Machine-learning estimates, not calculations

Task: estimate the surrogate r²SCAN+rVV10 result for a cubic Mo₃Si (111)/β-Zr₂N₂S (0001) junction (remark: this method failed a lab check: work of separation).
Answer: W_sep 3 J/m^2

Q: What does surrogate r²SCAN+rVV10 give for a hexagonal ScB₂ (101̄1)/cubic NiAl (110) junction?
A: The W_sep is 3.2 J/m^2.

Q: What does surrogate r²SCAN+rVV10 give for Cu (001)/Ta₂Si (101) (CuAl2 structure) (remark: this method has passed no lab check, and failed one on pairs that react)?
A: The W_sep is 3.7 J/m^2.

Task: estimate the surrogate r²SCAN+rVV10 result for Pm-3m NbIr3(110) on P42/mnm MoO2(101).
Answer: W_sep 3.3 J/m^2